Q: What does ML-HSE give for SrCeEu2In2Cl9 in R-3m?
A: The index of refraction is 1.75.

Q: What does ML-r²SCAN and r²SCAN+rVV10 give for GaAsSe in R-3m?
A: The index of refraction is 2.86.

Q: What does ML-HSE give for BaSiSnGe2O9 in P-6c2?
A: The index of refraction is 1.73.

Q: What does ML-r²SCAN, of the electrons alone, at long wavelengths give for BiTiNbO6 in P-31c?
A: The index of refraction is 2.47.